Q: What does ML-r²SCAN+U+rVV10 give for Rb6MnBr8 (space group Fm-3m)?
A: The enthalpy of formation is -1.84 eV per atom.

Q: What does ML-DFT (r2SCAN) give for Cu3Ti4S8 (copper titanium sulfide) (space group R3m)?
A: The enthalpy of formation is -1.20 eV per atom.